Calculated results with some random noise added

approximate r2SCAN run on SnO2 (P42/mnm), interstitial Cl atom carrying total charge +1, rutile finished: kinetic barrier to long-range diffusion (along [0 0 1]) = 0.67 eV
approximate r2SCAN run on SiC (P63mc), 0 state of interstitial Ni, 4H finished: diffusion barrier (within the (0 0 1) plane) = 1.93 eV